Machine-learning estimates, not calculations

At the surrogate HSE06 level, the Ca-F pair (Ca_Al–F_i) in sapphire (Al2O3) shows an E_bind for Ca_Al^{0} + F_i^{+1} -> (Ca_Al–F_i)^{+1} (positive = bound) of 1.15 eV.
At the ML-HSE06 level, the Fe-Mn pair (Fe_i–Mn_i) in Si shows an E_bind for Fe_i^{+1} + Mn_i^{+1} -> (Fe_i–Mn_i)^{+2} (positive = bound) of 0.24 eV.